Output of a DFT surrogate for known or invented materials (not first-principles results).

Compound  Space group  System  Functional  Remark  Formation energy with Fermi level in mid gap [eV]
cubic Bi12SnO20  I23  Sr_Bi center, in the growth that favours it most  ML-r²SCAN with HSE06 band edges  further charges may be stable  0.6